germanium dioxide (100) (P42/mnm) with a Ti2GaC (0001) (P63/mmc) overlayer; ML-r2SCAN+rVV10 with HSE06 band edges (remark: this method failed a lab check); n-type SBH: -0.14 eV
amorphous Si56Zr22Mo22 oxide; ML-r2SCAN with HSE06's shift (remark: a learned potential made the glass; this method failed a lab check); predicted Tauc gap: 4.38 eV